# Machine-learning estimates for possibly hypothetical materials (not calculations)

O vacancy hopping in YCrO₃ in No. 167 (ion charge: -2, path: the easiest) was studied in ML-r2SCAN on a learned potential's paths, where its migration energy barrier equals 0.6 eV. Within ML-r2SCAN+rVV10 with HSE06 band edges, a Ni₃B (010)/AlN (0001)A Schottky contact (remark: this method failed a lab check) is found to have an E_c − E_F at the interface of 3.1 eV. Within ML-r2SCAN+rVV10 with HSE06 band edges, Pnma SrRuO3(100) on C2/c Lu2SiO5(20-1) (remark: this method failed a lab check) is found to have an E_c − E_F at the interface of 3.6 eV. Within ML-RPBE, HgAuSeF(100) in No. 105 is found to have a RPBE-calculated oxygen adsorption energy ΔE_O* of 2.5 eV. Within ML-r2SCAN, Al₁₀Hf₂₁As₉ in No. 115 is found to have a predicted band gap of 0.0 eV. the interface between YPb₂ and InGaP₂ (001) was studied in ML-r2SCAN, where its interface energy E_int equals -0.4 J/m^2. the interface between YPd₃ and InAlP₂ (001) was studied in ML-r2SCAN with HSE06 band edges (remark: this method failed a lab check), where its E_c − E_F at the interface equals 1.1 eV. Within ML-r2SCAN, Ra/Al site exchange in RaAl₂O₄ in No. 182 (charge: 0) is found to have an energy required to interchange two atoms on nearby lattice sites of 5.3 eV. rhombohedral NaN₃ was studied in ML-r2SCAN, where its ε_∞ equals 2.3. Ag₂BiZn₂AlU₂O₁₂ in No. 142 was studied in ML-r2SCAN, where its bulk modulus B_0 equals 115 GPa. Within ML-r2SCAN, La on amorphous ZrO2 with 4.5 O/nm² between them (remark: a learned potential made the glass) is found to have an ideal work of separation with unrelaxed surfaces of 4.3 J/m^2. CuCoNiIr₃(112̄2) in No. 187 was studied in ML-r2SCAN, where its surface energy per unit area equals 2.3 J/m^2. the SrGd₂O₄ (100)/PrNbO₄ (010) heterointerface was studied in ML-r2SCAN+rVV10 with HSE06 band edges (remark: 4f levels left out), where its valence-band edge of the film above that of the substrate equals 1.5 eV. Cs₄RbTl₃Mn₈Cr₁₂O₄₈ in No. 146 was studied in ML-r2SCAN+U, where its shear modulus equals 33 GPa. Within ML-r2SCAN, Ta₈Co₅ReOs₂(100) in No. 75 is found to have an electron work function of 4.3 eV. The neutral point defect V(Si) in CaSiO₃ in No. 2 (Si-rich conditions) was studied in ML-r2SCAN, where its E_f equals 12.6 eV. Within ML-r2SCAN, Cu and Ga on each other's sites in Ti4Ga5Cu in P4/m (charge: 0) is found to have an energy required to interchange two atoms on nearby lattice sites of 0.3 eV. NH₄InI₃(121) in No. 25 was studied in ML-r2SCAN, where its surface energy per unit area equals 0.1 J/m^2. Within ML-r2SCAN, the (20-1) surface of Ca4Al2RuC5 in C2/m is found to have an electron work function of 2.8 eV. Within ML-r2SCAN+rVV10 with HSE06 band edges, the point defect Dy(Ac) in AcCl₃ in No. 176 (remark: further charges may be stable; 4f levels left out) is found to have an acceptor ionization energy (0/-) of 6.4 eV. NaPaTiO₅ in No. 15 was studied in ML-r2SCAN and HSE06, where its static dielectric constant κ equals 15. the Cr₂O₃ (011̄2)/Sr₃BiN (100) heterointerface was studied in ML-r2SCAN+rVV10 with HSE06 band edges, where its valence-band edge of the film above that of the substrate equals -2.9 eV. Within ML-r2SCAN, Rh4Sn3Te in Pm is found to have a shear modulus of 54 GPa. Within ML-r2SCAN+D4, Mn₃BiTe₆Pd₈Se₂(112̄1) in No. 174 is found to have a surface energy per unit area of 0.6 J/m^2. The neutral point defect V(N) in Ti₂W₇N₁₀ in No. 139 (N-rich conditions) was studied in ML-r2SCAN, where its E_f equals 1.4 eV. Within ML-r2SCAN, the (10-1) surface of Co6Cu4B10O25 in Pm is found to have an adsorption energy E_ads of Cl at the r2SCAN level of -0.6 eV. Within ML-r2SCAN+U+rVV10, NiMg₉O₁₀(113) in No. 12 is found to have a valence band maximum below the vacuum level of 5.0 eV. V on Ta's site in Li7TaO6 in R3 was studied in an ML model of the study of a defect (r2SCAN, against HSE06's band edges) (remark: further charges may be stable), where its defect formation energy (DFE) with E_F at the center of the band gap, under defect-favoring growth conditions equals 0.8 eV. Within ML-r2SCAN+rVV10 with HSE06 band edges, monolayer GaS on AuIn2(111) (remark: this method failed a lab check) is found to have an E_c − E_F at the interface of 0.6 eV. Ba8RhAs3Br4 in R-3m was studied in ML-r2SCAN+rVV10, where its hole effective mass m_h* equals 5 m_0. a-As₉Sb₁₀Se₈₁ was studied in ML-r2SCAN+D3 (remark: a learned potential made the glass), where its formation energy per atom (ΔE_f) equals 0.0 eV atom⁻¹. Within ML-r2SCAN+rVV10, Li2CaF4 in I422 is found to have an E_f of -3.6 eV atom⁻¹.